* Rb2Zn3S4 (Ibam): ML-r2SCAN optical permittivity ε_opt 4.2
* InAg2RuF8 (P2/m): ML-HSE06 optical permittivity ε_opt 2.7
* NaLiMgAlBTe5 (C2221, no. 20): ML-HSE06, on the structure from B3LYP electronic contribution to the relative permittivity at the HSE06 level 5.7
* Ca3Tb4Lu2O12 (Fd-3m, no. 227): ML-HSE06 optical permittivity ε_opt 3.3
* AlTa3N6 (P-4m2, no. 115): ML-r2SCAN electronic contribution to the dielectric constant from r2SCAN 10
* Mg9Zn6Ge5Te20 (P4122, no. 91): ML-HSE06 optical permittivity ε_opt 10
* InAlS3 (P-6): ML-r2SCAN and r2SCAN+rVV10 optical permittivity ε_opt 5.2
* RaLu2O4 (Cmcm): ML-PBE0 optical permittivity ε_opt 3.9